Estimated by a model fitted to DFT

[ML-r2SCAN+rVV10] Al(111) on WB(110) (α-MoB structure) (remark: this method has passed no lab check, and failed one on pairs that react): ideal work of separation (W_sep) = 2.74 J m-2
[ML-r2SCAN+rVV10] ZnO(11-20) with a ZnGeP2(100) overlayer: separation work = 1.47 J m-2
[ML-r2SCAN+rVV10] Fm-3m Li2S(110) on Fm-3m SrF2(110): separation work = 0.89 J m-2
[ML-r2SCAN+rVV10] CuInS2(110) with a Cu2ZnGeS4(110) overlayer: separation work = 0.77 J m-2
[ML-r2SCAN+rVV10] Im-3m Li(110) on Fm-3m MgO(100) (remark: this method failed a lab check: work of separation): separation work = 0.77 J m-2
[ML-r2SCAN+rVV10] BaMg2P2(10-11) with a LaP(100) overlayer: separation work = 1.03 J m-2
[ML-r2SCAN+rVV10] I4/mmm Pt2Si(112) on I4/mcm Zr2Ni(101): separation work = 4.04 J m-2
[ML-r2SCAN+rVV10] BaCO3(100) with a CdBr2(0001) [4H polytype] overlayer: separation work = 0.23 J m-2
[ML-r2SCAN+rVV10] Ru7B3(11-20) with a Hf5Si3(10-10) overlayer: separation work = 5.46 J m-2
[ML-r2SCAN+rVV10] Al(110) with a Hf(10-11) overlayer: separation work = 3.37 J m-2
[ML-r2SCAN+rVV10] Pmn21 WTe2(001) on Pm-3m ScPt(110): separation work = 1.15 J m-2
[ML-r2SCAN+rVV10] Fm-3m Ag(111) on R-3c NaNO3(0001) (remark: this method failed a lab check: work of separation): separation work = 0.39 J m-2
[ML-r2SCAN+rVV10] P-31c Ti3O(0001) on Fm-3m KF(100) (remark: this method failed a lab check: work of separation): separation work = 0.69 J m-2
[ML-r2SCAN+rVV10] Ba3As2O8(0001) with a NiB(010) overlayer (remark: this method failed a lab check: work of separation): separation work = 0.4 J m-2
[ML-r2SCAN+rVV10] V(110) on top of IrSi(011) (MnP structure) (remark: this method has passed no lab check, and failed one on pairs that react): ideal work of separation (W_sep) = 4.64 J m-2
[ML-r2SCAN+rVV10] Cmcm BaPd(010) on P4mm BaTiO3(100) (remark: this method failed a lab check: work of separation): separation work = 1.23 J m-2
[ML-r2SCAN+rVV10] BaMoO4(001) with an Au(111) overlayer (remark: this method failed a lab check: work of separation): separation work = 0.51 J m-2
[ML-r2SCAN+rVV10] NiTiO3(10-11) with a RbBr(100) overlayer: separation work = 0.51 J m-2
[ML-r2SCAN+rVV10] Sb2AsS2(20-1) with a Rh(100) overlayer (remark: this method failed a lab check: work of separation): separation work = 2.51 J m-2
[ML-r2SCAN+rVV10] KI(110) with a Cd(0001) overlayer (remark: this method failed a lab check: work of separation): separation work = 0.28 J m-2
[ML-r2SCAN+rVV10] HfMo2(110) with a Pd16S7(110) overlayer: separation work = 4.57 J m-2
[ML-r2SCAN+rVV10] P-3m1 TiSe2(0001) on Fm-3m SnTe(100) (remark: this method failed a lab check: work of separation): separation work = 0.42 J m-2
[ML-r2SCAN+rVV10] cubic GaN(100) with a LuN(100) overlayer: separation work = 2.4 J m-2
[ML-r2SCAN+rVV10] CaMg2Sb2(0001) with a Mo3Si(111) overlayer (remark: this method failed a lab check: work of separation): separation work = 2.05 J m-2